# Surrogate-model predictions for known or invented materials (not calculations)

## HgₓZn₁₋ₓSe (x = 0.1875)/In₀.₅₆₂₅Al₀.₄₃₇₅As₀.₇₅Sb₀.₂₅ on a (110) GaP substrate
ML-HSE06 + spin-orbit coupling results
remark: this method failed a lab check
VBO (Hg₀.₁₈₇₅Zn₀.₈₁₂₅Se − In₀.₅₆₂₅Al₀.₄₃₇₅As₀.₇₅Sb₀.₂₅): -1.10 eV

## HgₓCd₁₋ₓS (x = 0.375)/InₓAl₁₋ₓAs (x = 0.1875) on a (001) In₀.₆₂₅Al₀.₃₇₅As substrate
ML-HSE06 + spin-orbit coupling results
remark: this method failed a lab check
VBO (Hg₀.₃₇₅Cd₀.₆₂₅S − In₀.₁₈₇₅Al₀.₈₁₂₅As): -0.73 eV

## InₓAl₁₋ₓN (x = 0.0625)/AlₓGa₁₋ₓN (x = 0.3125) on a (0001) Al₀.₂₅Ga₀.₇₅N substrate
ML-HSE06 + spin-orbit coupling results
remark: this method failed a lab check
VBO (In₀.₀₆₂₅Al₀.₉₃₇₅N − Al₀.₃₁₂₅Ga₀.₆₈₇₅N): -0.35 eV

## CdS0.8125Se0.1875/InAs0.8125P0.1875 on GaSb(001)
ML-HSE06 + spin-orbit coupling results
remark: this method failed a lab check
VBO (CdS₀.₈₁₂₅Se₀.₁₈₇₅ − InAs₀.₈₁₂₅P₀.₁₈₇₅): -1.00 eV

## AlAs0.5Sb0.5/Al0.75Ga0.25As0.875Sb0.125 on GaAs(001)
ML-HSE06 + spin-orbit coupling results
remark: this method failed a lab check
VBO (AlAs₀.₅Sb₀.₅ − Al₀.₇₅Ga₀.₂₅As₀.₈₇₅Sb₀.₁₂₅): 0.38 eV

## Al0.75Ga0.25P/GaAs on GaP(001)
ML-HSE06 + spin-orbit coupling results
remark: this method failed a lab check
VBO (Al₀.₇₅Ga₀.₂₅P − GaAs): -1.17 eV

## ZnS₁₋ₓSeₓ (x = 0.9375)/In₀.₃₇₅Al₀.₆₂₅As₀.₉₃₇₅P₀.₀₆₂₅ on a (001) In₀.₃₇₅Al₀.₆₂₅As substrate
ML-HSE06 + spin-orbit coupling results
remark: this method failed a lab check
VBO (ZnS₀.₀₆₂₅Se₀.₉₃₇₅ − In₀.₃₇₅Al₀.₆₂₅As₀.₉₃₇₅P₀.₀₆₂₅): -0.49 eV

## Hg₀.₁₈₇₅Cd₀.₈₁₂₅S₀.₈₇₅Se₀.₁₂₅/InP on a (001) ZnSe₀.₅₆₂₅Te₀.₄₃₇₅ substrate
ML-HSE06 + spin-orbit coupling results
remark: this method failed a lab check
VBO (Hg₀.₁₈₇₅Cd₀.₈₁₂₅S₀.₈₇₅Se₀.₁₂₅ − InP): -0.64 eV

## ZnₓCd₁₋ₓTe (x = 0.25)/Hg₀.₅Mg₀.₅Se₀.₁₂₅Te₀.₈₇₅ on a (001) CdTe substrate
ML-HSE06 + spin-orbit coupling results
remark: this method failed a lab check
VBO (Zn₀.₂₅Cd₀.₇₅Te − Hg₀.₅Mg₀.₅Se₀.₁₂₅Te₀.₈₇₅): 0.12 eV

## In0.9375Ga0.0625As0.0625P0.9375/In0.25Al0.75As0.3125Sb0.6875 on GaSb(001)
ML-HSE06 + spin-orbit coupling results
remark: this method failed a lab check
VBO (In₀.₉₃₇₅Ga₀.₀₆₂₅As₀.₀₆₂₅P₀.₉₃₇₅ − In₀.₂₅Al₀.₇₅As₀.₃₁₂₅Sb₀.₆₈₇₅): -0.35 eV

## Al0.0625Ga0.9375As0.8125Sb0.1875/In0.5Al0.5As0.375P0.625 on In0.49Ga0.51As(110)
ML-HSE06 + spin-orbit coupling results
remark: this method failed a lab check
VBO (Al₀.₀₆₂₅Ga₀.₉₃₇₅As₀.₈₁₂₅Sb₀.₁₈₇₅ − In₀.₅Al₀.₅As₀.₃₇₅P₀.₆₂₅): 0.68 eV

## ZnₓCd₁₋ₓS (x = 0.5625)/Al₀.₈₇₅Ga₀.₁₂₅As₀.₂₅P₀.₇₅ on a (001) GaAs substrate
ML-HSE06 + spin-orbit coupling results
remark: this method failed a lab check
VBO (Zn₀.₅₆₂₅Cd₀.₄₃₇₅S − Al₀.₈₇₅Ga₀.₁₂₅As₀.₂₅P₀.₇₅): -0.86 eV

## InₓAl₁₋ₓP (x = 0.625)/In₀.₁₈₇₅Ga₀.₈₁₂₅As₀.₆₈₇₅Sb₀.₃₁₂₅ on a (110) ZnSe₀.₇₅Te₀.₂₅ substrate
ML-HSE06 + spin-orbit coupling results
remark: this method failed a lab check
VBO (In₀.₆₂₅Al₀.₃₇₅P − In₀.₁₈₇₅Ga₀.₈₁₂₅As₀.₆₈₇₅Sb₀.₃₁₂₅): -1.10 eV

## In0.125Ga0.875As0.625Sb0.375/MgS0.1875Se0.8125 on GaSb(001)
ML-HSE06 + spin-orbit coupling results
remark: this method failed a lab check
VBO (In₀.₁₂₅Ga₀.₈₇₅As₀.₆₂₅Sb₀.₃₇₅ − MgS₀.₁₈₇₅Se₀.₈₁₂₅): 2.13 eV

## In₀.₁₂₅Al₀.₂₅Ga₀.₆₂₅Sb/In₀.₁₈₇₅Al₀.₈₁₂₅As₀.₁₂₅Sb₀.₈₇₅ on a (001) InP substrate
ML-HSE06 + spin-orbit coupling results
remark: this method failed a lab check
VBO (In₀.₁₂₅Al₀.₂₅Ga₀.₆₂₅Sb − In₀.₁₈₇₅Al₀.₈₁₂₅As₀.₁₂₅Sb₀.₈₇₅): 0.35 eV

## InₓGa₁₋ₓAs (x = 0.9375)/Al₀.₉₃₇₅Ga₀.₀₆₂₅As₀.₀₆₂₅Sb₀.₉₃₇₅ on a (001) In₀.₈₇₅Al₀.₁₂₅As substrate
ML-HSE06 + spin-orbit coupling results
remark: this method failed a lab check
VBO (In₀.₉₃₇₅Ga₀.₀₆₂₅As − Al₀.₉₃₇₅Ga₀.₀₆₂₅As₀.₀₆₂₅Sb₀.₉₃₇₅): -0.25 eV

## In₀.₅₆₂₅Al₀.₁₂₅Ga₀.₃₁₂₅As/InₓGa₁₋ₓSb (x = 0.4375) on a (110) GaSb substrate
ML-HSE06 + spin-orbit coupling results
remark: this method failed a lab check
VBO (In₀.₅₆₂₅Al₀.₁₂₅Ga₀.₃₁₂₅As − In₀.₄₃₇₅Ga₀.₅₆₂₅Sb): -0.72 eV

## AlSb/Hg0.5625Mg0.4375S on GaAs(110)
ML-HSE06 + spin-orbit coupling results
remark: this method failed a lab check
VBO (AlSb − Hg₀.₅₆₂₅Mg₀.₄₃₇₅S): 1.84 eV

## MgₓZn₁₋ₓO (x = 0.125)/AlₓGa₁₋ₓN (x = 0.3125) on a (0001) Al₀.₁₈₇₅Ga₀.₈₁₂₅N substrate
ML-HSE06 + spin-orbit coupling results
remark: this method failed a lab check
VBO (Mg₀.₁₂₅Zn₀.₈₇₅O − Al₀.₃₁₂₅Ga₀.₆₈₇₅N): 0.24 eV

## InₓGa₁₋ₓP (x = 0.125)/GaAs₁₋ₓSbₓ (x = 0.375) on a (001) GaP substrate
ML-HSE06 + spin-orbit coupling results
remark: this method failed a lab check
VBO (In₀.₁₂₅Ga₀.₈₇₅P − GaAs₀.₆₂₅Sb₀.₃₇₅): -1.22 eV

## InAs/Cd0.125Mg0.875S0.4375Se0.5625 on InP(001)
ML-HSE06 + spin-orbit coupling results
remark: this method failed a lab check
VBO (InAs − Cd₀.₁₂₅Mg₀.₈₇₅S₀.₄₃₇₅Se₀.₅₆₂₅): 1.91 eV

## Al0.25Ga0.75As0.75Sb0.25/Al0.4375Ga0.5625As0.9375Sb0.0625 on InP(110)
ML-HSE06 + spin-orbit coupling results
remark: this method failed a lab check
VBO (Al₀.₂₅Ga₀.₇₅As₀.₇₅Sb₀.₂₅ − Al₀.₄₃₇₅Ga₀.₅₆₂₅As₀.₉₃₇₅Sb₀.₀₆₂₅): 0.21 eV

## Ge₁₋ₓSnₓ (x = 0.09375)/Si₁₋ₓGeₓ (x = 0.625) on a (001) Si substrate
ML-HSE06 + spin-orbit coupling results
remark: this method failed a lab check
VBO (Ge₀.₉₀₆₂₅Sn₀.₀₉₃₇₅ − Si₀.₃₇₅Ge₀.₆₂₅): 0.61 eV

## In₀.₆₂₅Al₀.₂₅Ga₀.₁₂₅As/ZnₓCd₁₋ₓS (x = 0.3125) on a (001) Zn₀.₆₂₅Cd₀.₃₇₅Se substrate
ML-HSE06 + spin-orbit coupling results
remark: this method failed a lab check
VBO (In₀.₆₂₅Al₀.₂₅Ga₀.₁₂₅As − Zn₀.₃₁₂₅Cd₀.₆₈₇₅S): 1.33 eV

## Si0.375Ge0.625/Ge on GaAs0.4375Sb0.5625(001)
ML-HSE06 + spin-orbit coupling results
remark: this method failed a lab check
VBO (Si₀.₃₇₅Ge₀.₆₂₅ − Ge): -0.19 eV

## In₀.₉₃₇₅Al₀.₀₆₂₅As₀.₈₇₅Sb₀.₁₂₅/Al₀.₈₁₂₅Ga₀.₁₈₇₅As₀.₀₆₂₅Sb₀.₉₃₇₅ on a (001) InP substrate
ML-HSE06 + spin-orbit coupling results
remark: this method failed a lab check
VBO (In₀.₉₃₇₅Al₀.₀₆₂₅As₀.₈₇₅Sb₀.₁₂₅ − Al₀.₈₁₂₅Ga₀.₁₈₇₅As₀.₀₆₂₅Sb₀.₉₃₇₅): -0.21 eV

## Si0.09375Ge0.90625/Al0.8125Ga0.1875As on In0.0625Ga0.9375As(001)
ML-HSE06 + spin-orbit coupling results
remark: this method failed a lab check
VBO (Si₀.₀₉₃₇₅Ge₀.₉₀₆₂₅ − Al₀.₈₁₂₅Ga₀.₁₈₇₅As): 1.05 eV

## In₀.₁₂₅Ga₀.₈₇₅As₀.₆₂₅Sb₀.₃₇₅/InP on a (001) InP substrate
ML-HSE06 + spin-orbit coupling results
remark: this method failed a lab check
VBO (In₀.₁₂₅Ga₀.₈₇₅As₀.₆₂₅Sb₀.₃₇₅ − InP): 0.79 eV

## In₀.₉₃₇₅Al₀.₀₆₂₅As₀.₉₃₇₅Sb₀.₀₆₂₅/InP on a (001) InP substrate
ML-HSE06 + spin-orbit coupling results
remark: this method failed a lab check
VBO (In₀.₉₃₇₅Al₀.₀₆₂₅As₀.₉₃₇₅Sb₀.₀₆₂₅ − InP): 0.64 eV

## In₀.₃₁₂₅Ga₀.₆₈₇₅As₀.₂₅Sb₀.₇₅/InAs₁₋ₓPₓ (x = 0.625) on a (001) InP substrate
ML-HSE06 + spin-orbit coupling results
remark: this method failed a lab check
VBO (In₀.₃₁₂₅Ga₀.₆₈₇₅As₀.₂₅Sb₀.₇₅ − InAs₀.₃₇₅P₀.₆₂₅): 0.96 eV

## AlSb/Cd₀.₃₇₅Mg₀.₆₂₅S₀.₃₁₂₅Se₀.₆₈₇₅ on a (110) MgS₀.₈₇₅Se₀.₁₂₅ substrate
ML-HSE06 + spin-orbit coupling results
remark: this method failed a lab check
VBO (AlSb − Cd₀.₃₇₅Mg₀.₆₂₅S₀.₃₁₂₅Se₀.₆₈₇₅): 2.19 eV

## AlₓGa₁₋ₓAs (x = 0.5)/AlAs on a (001) GaP substrate
ML-HSE06 + spin-orbit coupling results
remark: this method failed a lab check
VBO (Al₀.₅Ga₀.₅As − AlAs): 0.32 eV